Compound  Space group  Theory  Imaginary part of the interband dielectric function at 5 eV
Y3ScZn2MoPd2  C2/m  ML-r2SCAN meta-GGA  6.4
Y₂NiN  Cmcm  ML-r2SCAN meta-GGA  5.4
Pd6AlGa  P4/mmm  ML-r2SCAN meta-GGA  5.6
Fe₃Cr₄Zn  R3̄m  ML-r2SCAN meta-GGA  8.4
Zr₄AuIn₃  P4/mmm  ML-r2SCAN meta-GGA  12
La3YCo3Ni9Ge8  Pm  ML-r2SCAN meta-GGA  9
YMg₉In₆Ga₁₁Sb  R3m  ML-r2SCAN meta-GGA  2.8
Ca₂MgRu₆C₆  R3  ML-r2SCAN meta-GGA  8.4
YSb₇Zn₅  Imm2  ML-r2SCAN meta-GGA  7.3
Sm₂Ir₂Al  Immm  ML-r2SCAN meta-GGA  7.9
Ta₂C₃  Pnma  ML-r2SCAN meta-GGA  12
La₂Pt₄AuSb₃  P4̄m2  ML-r2SCAN meta-GGA  7.9
Y6Al3GaGe14  I4/mmm  ML-r2SCAN meta-GGA  8.4
RhIn₄S₅  Immm  ML-r2SCAN meta-GGA  10
Y₃In₃Si₂  Cmcm  ML-r2SCAN meta-GGA  7.8
ZrTaGaPd₃  Immm  ML-r2SCAN meta-GGA  11
Sr₂Pt₆Ge₃  P6̄2m  ML-r2SCAN meta-GGA  5.9
Si8TcAu  C2/m  ML-r2SCAN meta-GGA  15
YMg5As2Rh4  R-3m  ML-r2SCAN meta-GGA  6.9
Y₄PS₃  Cmmm  ML-r2SCAN meta-GGA  5.0
Zn₂Sn  P6₃/mmc  ML-r2SCAN meta-GGA  2.0
SrCuZnTa  R3m  ML-r2SCAN meta-GGA  4.8
Ge₃Mg₂Cr₂  C2/m  ML-r2SCAN meta-GGA  10
La₂Pd₃RhSb₄  C2/m  ML-r2SCAN meta-GGA  8.0
MgAgPt₂  P4mm  ML-r2SCAN meta-GGA  5.0
BaSc3FePIr2  P1  ML-r2SCAN meta-GGA  8.0
Pd8Cu2In  C2/m  ML-r2SCAN meta-GGA  5.4
La4Mg4Zr15In12Ni3  P6/m  ML-r2SCAN meta-GGA  8.3
Ba8Pd3Pt2  Cmmm  ML-r2SCAN meta-GGA  4.1
Ag₃Sn₆As  P3  ML-r2SCAN meta-GGA  4.0
Mg₆Sc₇Co₆Sb₂  Pm  ML-r2SCAN meta-GGA  6.8
CaIrGaSi₂  I4mm  ML-r2SCAN meta-GGA  8.3